(101)-oriented SiGePd$_{2}$O$_{8}$ surface [P222$_{1}$, no. 17] by ML-r2SCAN meta-GGA → IP 7.19 eV
interface of In$_{0.1875}$Ga$_{0.8125}$As$_{0.3125}$Sb$_{0.6875}$ with In$_{x}$Al$_{1-x}$As (x = 0.5625) grown on CdS$_{0.375}$Se$_{0.625}$(001) by ML-HSE06+SOC (remark: this method failed a lab check) → barrier height for holes going from the first layer to the second layer 0.74 eV
bilayer Nb2AsBr2 by ML-r2SCAN+rVV10 (remark: this method failed a lab check) → reversible work of separation per unit interface area 0.290 J m-2
a-Ge$_{37}$As$_{24}$Se$_{39}$ by ML-r2SCAN+rVV10 (remark: a learned potential made the glass) → density 4.71 g/cm³
Cr$_{8}$Ti$_{7}$CuO$_{24}$ [R3, no. 146] by ML-r2SCAN meta-GGA → bulk modulus B 213 GPa
P63/mmc Ru(10-10) on C2/m AlNbO4(110) by ML-r2SCAN+rVV10 with HSE06 band edges (remark: this method failed a lab check) → n-SBH 1.33 eV
a-HfO$_{2}$/Os$_{3}$Hf interface by ML-r2SCAN meta-GGA (remark: a learned potential made the glass) → ideal work of separation with unrelaxed surfaces 3.37 J m-2
P-6m2 WC(10-11) on Cm ScAl3N4(010) [wurtzite (11-20)] by ML-r2SCAN+rVV10 with HSE06 band edges (remark: this method failed a lab check) → n-SBH 2.07 eV